Learned estimates of DFT results for real and hypothetical materials (not first-principles results)

Formula & Symmetry & System & Functional & Result \\
\hline
Bi$_{3}$AlSi$_{6}$O$_{18}$ & No. 143 & (0001) face & ML-r2SCAN meta-GGA & valence band maximum below the vacuum level 5.17 eV \\
Ca$_{3}$In$_{2}$P$_{4}$ & No. 15 & T/K = 300 & ML-r2SCAN meta-GGA & phonon thermal conductivity of the isotopically pure crystal 1.50 W m-1 K-1 \\